crystal; symmetry; system; method; median vg of heat-carrying phonons [km s⁻¹]
K₂BaAl₄Si₄O₁₆; Iba2, No. 45; at T = 300 K; ML-r²SCAN; 2.47
barium silver zirconium sulfide (BaAg₂ZrS₄); I222, No. 23; at T = 300 K; ML-r2SCAN+rVV10; 1.52
Lu₄V₂SiS₂O₁₆; P-1, No. 2; at T = 300 K; ML-r2SCAN+U; 2.73
Li₃Co₃SbMo₃O₁₄; Cm, No. 8; at T = 300 K; ML-r2SCAN+U; 2.91